## a-Ge4Sb8Se72S16
ML-r2SCAN+D3 results
remark: a learned potential made the glass
predicted bandgap energy with band tails omitted: 1.5 eV

## stannite-type Ag2ZnSnS4 (001) on top of monoclinic Cu2SiS3 (010)
ML-r2SCAN+rVV10 with HSE06 band edges results
valence-band offset (Ag2ZnSnS4 minus Cu2SiS3): 0.2 eV

## Bi2MnS4 (space group Fd-3m)
ML-r²SCAN results
remark: without LO-TO splitting
ω_max(Γ): 306 cm^-1

## CdS/InAlAs (In fraction 0.3125) heterojunction, coherently strained to (001)-oriented InP
ML-HSE06 + SOC results
remark: this method failed a lab check
conduction-band offset (In0.3125Al0.6875As minus CdS): 0.8 eV

## Be2Fe on a Si (110) substrate
ML-r2SCAN with HSE06 band edges results
remark: this method failed a lab check
φ_Bn: 0.4 eV

## (110) S3SbSc6Se2 surface (space group C2/m)
ML-r²SCAN results
workfunction: 3.4 eV

## cubic CaSe (100) deposited on rhombohedral Ga2O3 (10-11), coincidence cell 2
ML-r2SCAN+rVV10 results
remark: this method failed a lab check
separation work: 1.0 J/m²

## amorphous As36Se43S21
an ML model of a learned potential results
mass per unit volume: 3.8 g cm⁻³